Estimated by a model fitted to DFT

According to ML-predicted HSE06, the As-vacancy pair ($\mathrm{As_{O}}$–$\mathrm{v_{Si}}$) in disilicon dinitride oxide (No. 36) has a binding energy (positive if they attract) (As_O(0) + v_Si(0) → As_O–v_Si(0)) of 5.79 eV.

According to surrogate HSE06, the Ba-C pair ($\mathrm{Ba_{Ga}}$–$\mathrm{C_{Ga}}$) in wurtzite gallium mononitride (No. 186) has a binding energy (positive if they attract) (between neutral defects) of 3.8 eV.

According to ML-predicted r2SCAN, interstitial Ti ($\mathrm{Ti_{i}}$) diffusion in monoclinic hafnium dioxide (No. 14) (charge state 0) has a migration barrier of 2.54 eV.

At the surrogate HSE06 level, the C-Re pair ($\mathrm{C_{N}}$–$\mathrm{Re_{Al}}$) in wurtzite aluminium nitride shows a binding energy (positive if they attract) (C_N(-1) + Re_Al(0) → C_N–Re_Al(-1)) of 0.54 eV.

At the ML-HSE06 level, the O-Mn pair ($\mathrm{O_{N}}$–$\mathrm{Mn_{i}}$) in β-trisilicon tetranitride (No. 176) (remark: shallow levels aren't counted) shows a transition level above valence band (0/-1) of 3.97 eV.

According to ML-HSE06, the O-Te pair ($\mathrm{O_{Ge}}$–$\mathrm{Te_{Ge}}$) in diamond-cubic germanium has a binding energy (positive if they attract) (Fermi level at the valence band's top) of 0.37 eV.

At the surrogate HSE06 level, the In-Si pair ($\mathrm{In_{Al}}$–$\mathrm{Si_{Al}}$) in alpha-aluminium oxide shows a binding energy (positive if they attract) (In_Al(0) + Si_Al(-1) → In_Al–Si_Al(-1)) of 0.63 eV.

According to estimated HSE06, the Ge-S pair ($\mathrm{Ge_{Hf}}$–$\mathrm{S_{O}}$) in hafnium zirconate (No. 7) (an ordered alloy) (remark: shallow levels aren't counted) has a transition level above valence band (+4/+2) of 1.81 eV.

According to estimated HSE06, F on O's site next to interstitial Fe in InGaZnO4 (P2/m) (an ordered alloy) has a binding energy (positive if they attract) (F_O(+1) + Fe_i(+2) → F_O–Fe_i(+3)) of -0.7 eV.

According to ML-predicted HSE06, the As-F pair ($\mathrm{As_{C}}$–$\mathrm{F_{i}}$) in carbon (No. 227) has a binding energy (positive if they attract) (As_C(+1) + F_i(-1) → As_C–F_i(0)) of 0.89 eV.

According to ML-estimated HSE06, B on Mo's site next to interstitial F in 2H-MoS2 (P63/mmc) (remark: shallow levels aren't counted) has a transition level above valence band (-2/-3) of 1.2 eV.

According to estimated HSE06, the Cl-F pair ($\mathrm{Cl_{C}}$–$\mathrm{F_{C}}$) in 4H-carborundum has a binding energy (positive if they attract) (Cl_C(-1) + F_C(0) → Cl_C–F_C(-1)) of 1.81 eV.